ML-DFT-r2SCAN gives SrSi2O5 (Pnma, orthorhombic) a static εr of 7.